Estimated by a model fitted to DFT

Calculations on V$_5$Si$_3$(100) on a HfRu(100) substrate with ML-predicted r2SCAN+rVV10 yield a work per unit area to separate the interface into two free surfaces of 6.07 J/m2.

Calculations on Zn(0001) on TiB(101) with ML-predicted r2SCAN+rVV10 (remark: this method has passed no lab check, and failed one on pairs that react) yield a reversible work per unit area to separate the interface into two free surfaces of 2.41 J/m2.

With ML-predicted r2SCAN+rVV10, we obtain for TaSe$_3$(10$\bar{1}$) on an Ag$_3$Sn(100) substrate a work per unit area to separate the interface into two free surfaces of 0.49 J/m2.

Calculations on P4/nmm CaHCl(001) on P-3m1 CaZn2P2(10-11) with ML-predicted r2SCAN+rVV10 yield a work per unit area to separate the interface into two free surfaces of 0.3 J/m2.

With ML-predicted r2SCAN+rVV10, we obtain for PtCoO$_2$(0001) on a V$_2$C(010) substrate a work per unit area to separate the interface into two free surfaces of 6.31 J/m2.

With ML-predicted r2SCAN+rVV10, we obtain for Mo$_2$C(111) on a Pd(110) substrate a work per unit area to separate the interface into two free surfaces of 4.75 J/m2.

Calculations on TiIr$_3$(100) on a NdCd(111) substrate with ML-predicted r2SCAN+rVV10 yield a work per unit area to separate the interface into two free surfaces of 4.05 J/m2.

Calculations on P63/mmc TlInS2(0001) on P42/mnm ZnF2(100) with ML-predicted r2SCAN+rVV10 yield a work per unit area to separate the interface into two free surfaces of 0.27 J/m2.

Calculations on LuS(100) on an YNi$_2$(100) substrate with ML-predicted r2SCAN+rVV10 yield a work per unit area to separate the interface into two free surfaces of 1.94 J/m2.

Calculations on SrGa$_4$(103) on a RuAl(110) substrate with ML-predicted r2SCAN+rVV10 yield a work per unit area to separate the interface into two free surfaces of 2.76 J/m2.

Calculations on PtCoO$_2$(0001) on a NiAl(110) substrate with ML-predicted r2SCAN+rVV10 yield a work per unit area to separate the interface into two free surfaces of 5.59 J/m2.

With ML-predicted r2SCAN+rVV10, we obtain for CoGe$_2$(110) on a Ca$_2$Pt$_3$O$_8$(0001) substrate (remark: this method failed a lab check: work of separation) a work per unit area to separate the interface into two free surfaces of 1.36 J/m2.

Calculations on PdAs$_2$(100) on an YInO$_3$(10$\bar{1}$0) substrate with ML-predicted r2SCAN+rVV10 (remark: this method failed a lab check: work of separation) yield a work per unit area to separate the interface into two free surfaces of 0.96 J/m2.

With ML-predicted r2SCAN+rVV10, we obtain for I4/mcm Ir3Si(001) on P63/m Nb3Te4(10-10) a work per unit area to separate the interface into two free surfaces of 2.42 J/m2.

With ML-predicted r2SCAN+rVV10, we obtain for Pm-3m LaZn(110) on P63/mmc BaAgP(10-10) (remark: this method failed a lab check: work of separation) a work per unit area to separate the interface into two free surfaces of 1.21 J/m2.

With ML-predicted r2SCAN+rVV10, we obtain for CuTe(001) on a ZrSi$_2$(021) substrate a work per unit area to separate the interface into two free surfaces of 0.42 J/m2.

With ML-predicted r2SCAN+rVV10, we obtain for monoclinic MoO$_2$(100) on a Sr(0001) substrate a work per unit area to separate the interface into two free surfaces of 2.2 J/m2.

Calculations on BiNbO$_4$(010) on a BaSb$_2$O$_6$(10$\bar{1}$1) substrate with ML-predicted r2SCAN+rVV10 yield a work per unit area to separate the interface into two free surfaces of 0.33 J/m2.

Calculations on CsAu(110) on an Ag$_2$SeO$_4$(011) substrate with ML-predicted r2SCAN+rVV10 yield a work per unit area to separate the interface into two free surfaces of 0.94 J/m2.

Calculations on Pm-3m SrMg(111) on P6/mmm YCu5(0001) with ML-predicted r2SCAN+rVV10 yield a work per unit area to separate the interface into two free surfaces of 2.21 J/m2.

Calculations on monoclinic MoO$_2$(010) on a La$_4$Ti$_3$O$_{12}$(0001) substrate with ML-predicted r2SCAN+rVV10 (remark: this method failed a lab check: work of separation) yield a work per unit area to separate the interface into two free surfaces of 1.11 J/m2.

Calculations on Ta(110) on K-terminated KMgF$_3$(001) with ML-predicted r2SCAN+rVV10 (remark: this method failed a lab check: a work of adhesion's change between two substrates) yield a reversible work per unit area to separate the interface into two free surfaces of 0.44 J/m2.

With ML-predicted r2SCAN+rVV10, we obtain for MgSiAs$_2$(100) on a SiC(111)B (F$\bar{4}$3m) substrate a work per unit area to separate the interface into two free surfaces of 2.35 J/m2.

Calculations on P4/mmm MnGa(001) on Pm-3m TbMg(110) with ML-predicted r2SCAN+rVV10 yield a work per unit area to separate the interface into two free surfaces of 2.57 J/m2.